Estimated by a model fitted to DFT

cubic YMg (100)/hexagonal ZrB2 (11-20) interface; surrogate r2SCAN+rVV10; work of separation: 3.4 J/m2
antifluorite-type Na2O (111) with a Sn (100) overlayer; surrogate r2SCAN+rVV10 (remark: this method failed a lab check: a work of adhesion's change between two substrates); work of separation: 0.4 J/m2